Calculated results with some random noise added

- MgO, N(O)-F(O) complex: approximate HSE06 Ec − ε(2+/+) 5.64 eV
- baddeleyite (ZrO₂), N(O)-Ge(Zr) complex: approximate HSE06 (remark: the host may rearrange around Ge_Zr–N_O(+7); Ge_Zr–N_O(+7) may not be converged; Ge_Zr–N_O(+5) has rearranged away from the named sites) Ec − ε(7+/5+) 4.67 eV
- monoclinic HfO2 [P21/c], F on O's site: approximate HSE06 Ec − ε(0/-) 0.42 eV
- quartz (SiO₂) [No. 154], V(O) center: approximate HSE06 (remark: at or just beyond a band edge in HSE06) Ec − ε(-/2-) -0.41 eV
- GaN, Hᵢ-V(Ga) complex: approximate HSE06 Ec − ε(0/-) 2.28 eV
- GaAs, V(Ga)-V(As) complex: approximate HSE06 Ec − ε(+/0) 1.1 eV
- wurtzite AlN [P63mc], Al vacancy: approximate HSE06 (remark: v_Al can rearrange into a lower defect) Ec − ε(2-/3-) 2.78 eV
- beta-Si3N4 [P63/m], Hf on Si's site next to a vacancy of N: approximate HSE06 Ec − ε(0/-) 2.18 eV
- 4H-SiC, O(C)-N(C) complex: approximate HSE06 Ec − ε(2+/+) 1.33 eV
- bixbyite In₂O₃, V(In)-F(O) complex: approximate HSE06 (remark: the host may rearrange around F_O–v_In(+2); the host may rearrange around F_O–v_In(+1)) Ec − ε(2+/+) 2.39 eV